Estimates for ideal, clean interfaces

formula; functional; remark; ideal work of separation [J/m2]
Pnma Sr2Sn(001) on Fm-3m KCl(100); ML-estimated r²SCAN+rVV10; -; 0.34
tetragonal ZnGa2Te4(001)/chalcopyrite CuAlTe2(001); ML-estimated r²SCAN+rVV10; -; 0.82
P63/mmc Ti2AlN(10-10) on Cmcm NbB(010); ML-estimated r²SCAN+rVV10; -; 2.49
P4/nmm Bi2OS2(001) on I-43m Ca4Al6O13(100); ML-estimated r²SCAN+rVV10; -; 0.6
orthorhombic RuAs2(101)/tetragonal AgGaSe2(101); ML-estimated r²SCAN+rVV10; -; 1.16
orthorhombic FeSe2(001)/orthorhombic Bi2O2S(021); ML-estimated r²SCAN+rVV10; -; 0.62
I4/mmm Y2BiO2(103) on Fm-3m TaN(100); ML-estimated r²SCAN+rVV10; -; 1.62
cubic TbHg(100)/defect chalcopyrite ZnIn2Se4(100); ML-estimated r²SCAN+rVV10; this method failed a lab check: work of separation; 2.49
cubic PbTe(110)/cubic AlAs(110); ML-estimated r²SCAN+rVV10; -; 0.47
P63/mmc Hf(0001) on P6/mmm SrAg5(10-10); ML-estimated r²SCAN+rVV10; -; 2.6
tetragonal CoPt(100)/hcp Lu(10-11); ML-estimated r²SCAN+rVV10; -; 4.91
C40 NbGe2(0001)/trigonal Ti3O(0001); ML-estimated r²SCAN+rVV10; -; 4.68
cubic YMg(100)/MoSi2-type TaNi2(110); ML-estimated r²SCAN+rVV10; -; 3.3
β′-TaRu(101)/cementite-type Cr3C(010); ML-estimated r²SCAN+rVV10; -; 5.48
scheelite CaWO4(001)/rhombohedral Ga2O3(01-12); ML-estimated r²SCAN+rVV10; -; 1.66
P63/mmc AuSn(0001) on Cmce Ga(100); ML-estimated r²SCAN+rVV10; -; 1.84
hexagonal FeSn(0001)/hexagonal BeO(10-10); ML-estimated r²SCAN+rVV10; this method failed a lab check: work of separation; 1.22
Fm-3m CaS(100) on I41/amd ThCl4(001); ML-estimated r²SCAN+rVV10; -; 0.41
tetragonal CoPt(100)/hexagonal Pd2Si(10-10); ML-estimated r²SCAN+rVV10; -; 3.76
L12 ScRh3(111)/orthorhombic ScAlO3(100); ML-estimated r²SCAN+rVV10; this method failed a lab check: work of separation; 1.98
I41md NbP(001) on P-3m1 ZrSe2(0001); ML-estimated r²SCAN+rVV10; this method failed a lab check: work of separation; 2.11
hexagonal Ru7B3(10-10)/body-centered tetragonal In(101); ML-estimated r²SCAN+rVV10; -; 2.95
orthorhombic Cu2SnTe3(101)/monoclinic NbTe2(20-1); ML-estimated r²SCAN+rVV10; -; 0.45
Pnma Ni2Si(001) on Immm Sr2PdO3(001); ML-estimated r²SCAN+rVV10; this method failed a lab check: work of separation; 1.64
TiSi2(010) (Fddd)/cubic LaPt2(111); ML-estimated r²SCAN+rVV10; -; 3.03
F-43m LiAlGe(110) on I-42d CuInSe2(103); ML-estimated r²SCAN+rVV10; -; 1.2
tetragonal Sn(110)/trigonal CaZn2As2(0001); ML-estimated r²SCAN+rVV10; this method failed a lab check: work of separation; 0.74
orthorhombic Ru5Si3(110)/rhombohedral AlF3(10-14); ML-estimated r²SCAN+rVV10; this method failed a lab check: work of separation; 0.64
Co(0001)/rutile-structured ZnF2(110) interface; ML-estimated r²SCAN+rVV10; this method failed a lab check: a work of adhesion's change between two substrates; 0.73
Pm-3m TmIn3(100) on F-43m Li2AgSb(110); ML-estimated r²SCAN+rVV10; this method failed a lab check: work of separation; 1.24
α-Al(100)/rhombohedral Cs2O(0001); ML-estimated r²SCAN+rVV10; this method failed a lab check: work of separation; 0.43
face-centered cubic Ag(110)/CsCl-type NdCd(110); ML-estimated r²SCAN+rVV10; -; 2.03